F$_6$Fr$_3$Mo (Fm$\bar{3}$m)
functional: ML-r2SCAN+U shifted to the HSE06 gap
ideal solar conversion efficiency of a 0.5 micron thick PV cell without phonon-assisted absorption: 0.1 %

CsLuO$_2$ (P6$_3$/mmc)
functional: ML-r2SCAN shifted to the HSE06 gap
ideal solar conversion efficiency of a 0.5 micron thick PV cell without phonon-assisted absorption: 0.0 %